Estimates, from a fitted model

# ML-estimated Debye temperature [K]; ML-estimated enthalpy of formation [eV/atom]
ordered HgGe₀.₅Si₀.₅P₂, 301 -0.12
Zr₄Mn₂O, 307 -0.9
Fe₂RhIn₈, 250 -0.14
GdCu3Ir4O12 (Im-3), 368 -1.2
Mg3Al2Sn2Se9, 239 -1.0
LaRhAl₄B₂, 481 -0.58
NaCoO₃, 364 -1.2
Ca₃Ir₄As₄, 243 -0.75
LaAl₂Si₂, 375 -0.51
CaEuMn₄Sb₄, 225 -0.56
Yb₂Fe₂C₃, 332 -0.32
MnPdSi, 343 -0.51
ZnBi₂Se₄, 176 -0.45
V₂S, 513 -0.76
LaLi₀.₀₁₂Cu₀.₃₈₈Te₂, 214 -1.4
YSbTe, 252 -1.3
Fe₂Mg₁₁, 389 0.05
CrIn₆Fe₂MoIr₂, 253 -0.10
In₀.₉₃Sb₀.₀₇Te (No. 225), 158 -0.38
KMgBr3, 190 -1.9
Cu0.32Bi2S0.06Se2.94, 160 -0.32
Rb₃PrI₂O₈, 231 -1.7
Ca₀.₁Sr₀.₉Pd₃As, 214 -0.76
Sb₃Ru, 269 -0.23